Machine-learning estimates, not calculations

Task: estimate the estimated r2SCAN+rVV10 result for the Mg(0001)/orthorhombic perovskite-type LaInO₃(001) interface (remark: this method failed a lab check: a work of adhesion's change between two substrates).
Answer: interfacial cleavage energy 2.17 J/m^2